{"compound": "CdTe0.5Se0.5/Ga0.5In0.5Sb heterostructure, pseudomorphic on In0.25Al0.75Sb(001)", "method": "ML-HSE06 with spin–orbit coupling", "remark": "this method failed a lab check", "VBO (CdSe0.5Te0.5 relative to In0.5Ga0.5Sb) [eV]": -1.0}
{"compound": "In0.5Al0.125Ga0.375P/GaAs heterostructure, pseudomorphic on InP(001)", "method": "ML-HSE06 with spin–orbit coupling", "remark": "this method failed a lab check", "VBO (In0.5Al0.125Ga0.375P relative to GaAs) [eV]": -0.5}
{"compound": "Zn0.5Hg0.5S/Zn0.625Cd0.375S0.8125Se0.1875 heterostructure, pseudomorphic on ZnSe(001)", "method": "ML-HSE06 with spin–orbit coupling", "remark": "this method failed a lab check", "VBO (Hg0.5Zn0.5S relative to Zn0.625Cd0.375S0.8125Se0.1875) [eV]": 0.1}
{"compound": "Ga0.9375Al0.0625As/Ge heterostructure, pseudomorphic on GaAs(001)", "method": "ML-HSE06 with spin–orbit coupling", "remark": "this method failed a lab check", "VBO (Al0.0625Ga0.9375As relative to Ge) [eV]": -0.6}
{"compound": "In0.1875Ga0.8125As0.3125Sb0.6875/Al0.75In0.25Sb heterostructure, pseudomorphic on InP(110)", "method": "ML-HSE06 with spin–orbit coupling", "remark": "this method failed a lab check", "VBO (In0.1875Ga0.8125As0.3125Sb0.6875 relative to In0.25Al0.75Sb) [eV]": 0.0}
{"compound": "Ga0.3125In0.6875As/MgS heterostructure, pseudomorphic on Al0.875Ga0.125As(001)", "method": "ML-HSE06 with spin–orbit coupling", "remark": "this method failed a lab check", "VBO (In0.6875Ga0.3125As relative to MgS) [eV]": 2.5}
{"compound": "In0.4375Ga0.5625As0.6875Sb0.3125/Ga0.875Al0.125Sb heterostructure, pseudomorphic on Zn0.625Cd0.375Se(001)", "method": "ML-HSE06 with spin–orbit coupling", "remark": "this method failed a lab check", "VBO (In0.4375Ga0.5625As0.6875Sb0.3125 relative to Al0.125Ga0.875Sb) [eV]": -0.4}
{"compound": "InP/In0.9375Ga0.0625P on InAs(001)", "method": "ML-HSE06 with spin–orbit coupling", "remark": "this method failed a lab check", "VBO (InP relative to In0.9375Ga0.0625P) [eV]": 0.0}
{"compound": "In0.25Ga0.75As0.5625P0.4375/In0.3125Al0.6875As0.3125Sb0.6875 on InAs(110)", "method": "ML-HSE06 with spin–orbit coupling", "remark": "this method failed a lab check", "VBO (In0.25Ga0.75As0.5625P0.4375 relative to In0.3125Al0.6875As0.3125Sb0.6875) [eV]": -0.1}
{"compound": "Ga0.3125In0.6875P/Al0.4375In0.5625As heterostructure, pseudomorphic on GaSb(001)", "method": "ML-HSE06 with spin–orbit coupling", "remark": "this method failed a lab check", "VBO (In0.6875Ga0.3125P relative to In0.5625Al0.4375As) [eV]": 0.0}
{"compound": "Si/Al0.875Ga0.125As0.75Sb0.25 on Si0.75Ge0.25(001)", "method": "ML-HSE06 with spin–orbit coupling", "remark": "this method failed a lab check", "VBO (Si relative to Al0.875Ga0.125As0.75Sb0.25) [eV]": -0.4}
{"compound": "GaAs0.875P0.125/GaAs0.9375Sb0.0625 on GaAs(001)", "method": "ML-HSE06 with spin–orbit coupling", "remark": "this method failed a lab check", "VBO (GaAs0.875P0.125 relative to GaAs0.9375Sb0.0625) [eV]": -0.2}
{"compound": "CdTe/Hg0.5Mg0.5Se0.125Te0.875 on CdTe(001)", "method": "ML-HSE06 with spin–orbit coupling", "remark": "this method failed a lab check", "VBO (CdTe relative to Hg0.5Mg0.5Se0.125Te0.875) [eV]": 0.1}
{"compound": "In0.3125Ga0.6875As0.1875Sb0.8125/Mg0.1875Cd0.8125S heterostructure, pseudomorphic on InP(001)", "method": "ML-HSE06 with spin–orbit coupling", "remark": "this method failed a lab check", "VBO (In0.3125Ga0.6875As0.1875Sb0.8125 relative to Cd0.8125Mg0.1875S) [eV]": 2.3}
{"compound": "Zn0.0625Cd0.9375S0.0625Se0.9375/In0.1875Al0.8125As0.6875Sb0.3125 on CdTe(001)", "method": "ML-HSE06 with spin–orbit coupling", "remark": "this method failed a lab check", "VBO (Zn0.0625Cd0.9375S0.0625Se0.9375 relative to In0.1875Al0.8125As0.6875Sb0.3125) [eV]": -0.8}
{"compound": "GaAs/Si0.1875Ge0.78125Sn0.03125 heterostructure, pseudomorphic on InP(001)", "method": "ML-HSE06 with spin–orbit coupling", "remark": "this method failed a lab check", "VBO (GaAs relative to Si0.1875Ge0.78125Sn0.03125) [eV]": -0.4}
{"compound": "CdTe/In0.9375Al0.0625Sb on CdTe(110)", "method": "ML-HSE06 with spin–orbit coupling", "remark": "this method failed a lab check", "VBO (CdTe relative to In0.9375Al0.0625Sb) [eV]": -0.7}
{"compound": "GaSb0.4375As0.5625/Al0.1875In0.8125As heterostructure, pseudomorphic on In0.375Al0.625As(001)", "method": "ML-HSE06 with spin–orbit coupling", "remark": "this method failed a lab check", "VBO (GaAs0.5625Sb0.4375 relative to In0.8125Al0.1875As) [eV]": 0.3}
{"compound": "AlAs/Al0.625In0.375As heterostructure, pseudomorphic on AlP(001)", "method": "ML-HSE06 with spin–orbit coupling", "remark": "this method failed a lab check", "VBO (AlAs relative to In0.375Al0.625As) [eV]": -0.4}
{"compound": "Ga0.25Al0.75P/GaAs0.0625P0.875Sb0.0625 heterostructure, pseudomorphic on GaP(110)", "method": "ML-HSE06 with spin–orbit coupling", "remark": "this method failed a lab check", "VBO (Al0.75Ga0.25P relative to GaAs0.0625P0.875Sb0.0625) [eV]": -0.8}
{"compound": "AlAs/GaP0.625As0.375 heterostructure, pseudomorphic on GaP(001)", "method": "ML-HSE06 with spin–orbit coupling", "remark": "this method failed a lab check", "VBO (AlAs relative to GaAs0.375P0.625) [eV]": -0.2}
{"compound": "Zn0.8125Mg0.1875Se0.1875Te0.8125/In0.0625Al0.9375As on InP(110)", "method": "ML-HSE06 with spin–orbit coupling", "remark": "this method failed a lab check", "VBO (Zn0.8125Mg0.1875Se0.1875Te0.8125 relative to In0.0625Al0.9375As) [eV]": 0.2}
{"compound": "In0.625Ga0.375As0.5625P0.4375/GaAs heterostructure, pseudomorphic on InP(001)", "method": "ML-HSE06 with spin–orbit coupling", "remark": "this method failed a lab check", "VBO (In0.625Ga0.375As0.5625P0.4375 relative to GaAs) [eV]": -0.3}
{"compound": "In0.125Ga0.875As0.125P0.875/InP heterostructure, pseudomorphic on In0.3125Al0.6875P(001)", "method": "ML-HSE06 with spin–orbit coupling", "remark": "this method failed a lab check", "VBO (In0.125Ga0.875As0.125P0.875 relative to InP) [eV]": -0.1}
{"compound": "Ga0.6875In0.3125As/Cd0.5Mg0.5S0.3125Se0.3125Te0.375 heterostructure, pseudomorphic on InP(001)", "method": "ML-HSE06 with spin–orbit coupling", "remark": "this method failed a lab check", "VBO (In0.3125Ga0.6875As relative to Cd0.5Mg0.5S0.3125Se0.3125Te0.375) [eV]": 0.7}
{"compound": "In0.125Al0.1875Ga0.6875As0.5625P0.4375/Zn0.875Hg0.125S heterostructure, pseudomorphic on GaAs(110)", "method": "ML-HSE06 with spin–orbit coupling", "remark": "this method failed a lab check", "VBO (In0.125Al0.1875Ga0.6875As0.5625P0.4375 relative to Hg0.125Zn0.875S) [eV]": 1.0}
{"compound": "Cd0.25Mg0.75Se0.6875Te0.3125/InAs0.6875P0.0625Sb0.25 on GaSb(110)", "method": "ML-HSE06 with spin–orbit coupling", "remark": "this method failed a lab check", "VBO (Cd0.25Mg0.75Se0.6875Te0.3125 relative to InAs0.6875P0.0625Sb0.25) [eV]": -1.3}
{"compound": "Ge0.1875Si0.8125/Ge0.28125Si0.71875 heterostructure, pseudomorphic on Si0.875Ge0.125(001)", "method": "ML-HSE06 with spin–orbit coupling", "remark": "this method failed a lab check", "VBO (Si0.8125Ge0.1875 relative to Si0.71875Ge0.28125) [eV]": -0.1}
{"compound": "MgS0.25Se0.75/In0.875Al0.125As on InP(001)", "method": "ML-HSE06 with spin–orbit coupling", "remark": "this method failed a lab check", "VBO (MgS0.25Se0.75 relative to In0.875Al0.125As) [eV]": -1.9}
{"compound": "In0.125Ga0.875As/In0.1875Al0.8125As0.5625Sb0.4375 on AlAs(001)", "method": "ML-HSE06 with spin–orbit coupling", "remark": "this method failed a lab check", "VBO (In0.125Ga0.875As relative to In0.1875Al0.8125As0.5625Sb0.4375) [eV]": -0.3}
{"compound": "Al0.125Ga0.875As0.375Sb0.625/Si0.0625Ge0.875Sn0.0625 heterostructure, pseudomorphic on Ge(001)", "method": "ML-HSE06 with spin–orbit coupling", "remark": "this method failed a lab check", "VBO (Al0.125Ga0.875As0.375Sb0.625 relative to Si0.0625Ge0.875Sn0.0625) [eV]": 0.0}
{"compound": "Ga0.125Al0.875Sb/Al0.625In0.375Sb heterostructure, pseudomorphic on GaSb(001)", "method": "ML-HSE06 with spin–orbit coupling", "remark": "this method failed a lab check", "VBO (Al0.875Ga0.125Sb relative to In0.375Al0.625Sb) [eV]": -0.2}